Ni3RhTe8 (space group C2/m)
functional: ML-r2SCAN+rVV10
single-crystal elastic constant C11: 87 GPa

RuAs3 (space group Im-3)
functional: ML-r2SCAN
single-crystal elastic constant C11: 231 GPa

Sc3Zn2BiIr8Pt6 (space group R3)
functional: ML-r2SCAN
single-crystal elastic constant C11: 366 GPa

Sm8DySc7B32 (space group P-4m2)
functional: ML-r2SCAN
single-crystal elastic constant C11: 397 GPa